README: all listed values are machine-learned estimates of what the stated method would give and should not be cited as calculations or measurements. Some random noise has been added.

According to ML-estimated DFT-HSE06, the incremental binding energy (separate cluster and interstitial minus the combined complex, all neutral) for a single scandium interstitial added to a cluster of three N substituted next to a vacancy in Si-I equals about 3.33 eV.
Based on ML-estimated r2SCAN+rVV10, the relaxed work of separation (cost per unit area of detaching the film, with the impurity on the more favourable face) for Cd(0001) on Mo-ended SrMoO₃(001) with 2.1 nitrogen atoms per square nanometre trapped beneath the film (remark: this method has passed no lab check, and failed one on pairs that react) is estimated at about 1.13 J/m2.
Here the relaxed work of adhesion for PtCoO₂(112̄0) coated with Fe(110), with a sheet density of 7.8e14 nitrogen atoms per cm² at the boundary (remark: not checked against measurements) is given by ML-estimated DFT-r2SCAN as 1.8 J/m2.
The ML-estimated DFT-HSE06 prediction for the binding energy Eb (neutral pair from neutral constituents, positive = bound) of the Li_B–Sb_B center in hexagonal BN is 5.21 eV.
Checked the ML-estimated DFT-HSE06 complex binding energy for neutral pair from neutral constituents (energy released on pairing) for a pair made of interstitial oxygen and a cobalt interstitial defect (Oᵢ–Coᵢ) in corundum (Al₂O₃) and got 4.73 eV.
The ML-estimated DFT-r2SCAN functional places the interfacial work of separation (both surfaces relaxed, impurity retained by the one that binds it more strongly) for NiAl(110) in contact with TiB(101) across an interface containing an amount of carbon equivalent to 0.17 ML (remark: not checked against measurements) at about 2.3 J/m2.
The pairing energy (neutral defects, energy cost of separating the pair) for a Zr atom occupying a Mg lattice site next to a Ni interstitial in MgO, according to ML-estimated DFT-HSE06, is about 1.7 eV.
Next is Ru(0001) bonded to BaO-ended BaZrO₃(001) with chlorine at 0.12 monolayer coverage in between (remark: not checked against measurements), where ML-estimated DFT-r2SCAN puts the work of separation after relaxation at 0.3 J/m2.
Next is a P-for-Ga substitution paired with a Se-for-N substitution in wurtzite GaN (#186), where ML-estimated DFT-HSE06 puts the pairing energy (neutral defects, energy cost of separating the pair) at about 0.0 eV.
The ML-estimated DFT-r2SCAN number for the relaxed separation work (lower of the values for leaving the impurity on the film or on the substrate) of TiO2-ended SrTiO₃(001) coated with Cu(111), with aluminum at an areal density of 13.2 nm^-2 at the boundary (remark: not checked against measurements) is 1.0 J/m2.
ML-estimated DFT-HSE06 | a hafnium–cobalt defect pair (Hf_Mo–Co_i) in 2H-molybdenum disulfide | binding energy (positive if they attract) (between neutral defects) | 0.9 eV
Going by ML-estimated DFT-HSE06, the pair binding energy (neutral pair from neutral constituents, positive if bound) for a pair made of Au in an interstitial position and a Si substitutional in Ge should be 0.07 eV.
With exchange and correlation described by ML-estimated DFT-r2SCAN, the interfacial segregation energy for an interstitial cobalt atom in the interfacial region of ZrO₁.₇₁N₀.₁₉/SiGe₃(001) (remark: an idealized interface; a learned potential made the glass) is -0.2 eV.
ML-estimated DFT-HSE06 puts the binding energy (isolated defects minus complex) for neutral defects for Ta on Sn's site next to interstitial Au in rutile SnO2 (P42/mnm) at 1.2 eV.
Method: ML-estimated DFT-HSE06; property: pair binding energy (energy released on pairing) for neutral defects; structure: a complex of a Zn substitutional on Ge and an Y substitutional on Ge in zinc-blende SiGe (ordered alloy phase); value: 1.1 eV.
Modelling the vacancy–Co complex (V_O–Co_i) in ordered Hf0.5Zr0.5O2 (Pc, No. 7, ordered alloy) with ML-estimated DFT-HSE06, one finds that the pairing energy (neutral defects, energy released on pairing) is 1.58 eV.
The dopant segregation energy obtained with ML-estimated DFT-r2SCAN for a substitutional antimony atom where Ni₂Ga₃ (relaxed from COD 7221118) meets Si(001) (remark: an idealized interface) is about -0.3 eV.
